Estimated by a model fitted to DFT

monoclinic ZrO2 (P21/c), interstitial O next to interstitial vanadium (V, which isn't a vacancy) by estimated HSE06 (remark: shallow levels aren't counted) → transition level above valence band (+3/+1) 1.64 eV
wurtzite GaN (P63mc), Mg on Ga's site next to Y on Ga's site by ML-HSE06 (remark: shallow levels aren't counted) → transition level above valence band (0/-1) 0.21 eV
4H-SiC (P63mc), vacancy of C next to interstitial vanadium (V, which isn't a vacancy) by estimated HSE06 (remark: shallow levels aren't counted) → transition level above valence band (0/-1) 2.51 eV
o-hafnium(IV) oxide (Pca2$_1$), Lu$_{Hf}$–Si$_{Hf}$ complex by estimated HSE06 (remark: shallow levels aren't counted) → transition level above valence band (+1/0) 0.62 eV
corundum (aluminum(III) oxide), In$_{Al}$–S$_{O}$ complex by ML-estimated HSE06 (remark: shallow levels aren't counted) → transition level above valence band (0/-2) 7.47 eV
InGaZnO$_4$ (indium gallium zinc oxide) (P2/m), As$_{O}$–La$_{Zn}$ complex, modeled as an ordered alloy by ML-HSE06 (remark: shallow levels aren't counted) → transition level above valence band (+1/0) 1.84 eV
bixbyite diindium trioxide, Ca$_{In}$–Cl$_{O}$ complex by ML-HSE06 (remark: shallow levels aren't counted) → transition level above valence band (+1/0) 0.33 eV
HfSiO4 (I41/amd), Al on Si's site next to Nb on Si's site by surrogate HSE06 (remark: shallow levels aren't counted) → transition level above valence band (+1/0) 0.41 eV
Si (elemental silicon), Co$_{i}$–Mn$_{i}$ complex by ML-predicted HSE06 (remark: shallow levels aren't counted) → transition level above valence band (+1/0) 0.81 eV
ordered Hf$_{0.5}$Zr$_{0.5}$O$_2$ (Pc), In$_{Hf}$–Mg$_{Zr}$ complex, modeled as an ordered alloy by estimated HSE06 (remark: shallow levels aren't counted) → transition level above valence band (0/-1) 1.02 eV
molybdenite (moly disulfide) (P6$_3$/mmc), Nb$_{Mo}$–Zn$_{Mo}$ complex by surrogate HSE06 (remark: shallow levels aren't counted) → transition level above valence band (-2/-3) 1.17 eV
α-quartz silicon(IV) oxide, As$_{Si}$–P$_{O}$ complex by ML-estimated HSE06 (remark: shallow levels aren't counted) → transition level above valence band (+1/0) 2.57 eV
AlN (aluminium nitride), Ti$_{Al}$–H$_{i}$ complex by ML-predicted HSE06 (remark: shallow levels aren't counted) → transition level above valence band (-1/-2) 5.57 eV
C (carbon) (Fd$\bar{3}$m), complex of substitutional phosphorus and substitutional vanadium by ML-predicted HSE06 (remark: shallow levels aren't counted) → transition level above valence band (+1/0) 2.51 eV
beta-gallium sesquioxide, Mo$_{Ga}$–Vac$_{O}$ complex by estimated HSE06 (remark: shallow levels aren't counted) → transition level above valence band (+2/+1) 2.34 eV
2H-tungsten(IV) selenide, Ge$_{W}$–Cl$_{i}$ complex by surrogate HSE06 (remark: shallow levels aren't counted) → transition level above valence band (0/-1) 0.27 eV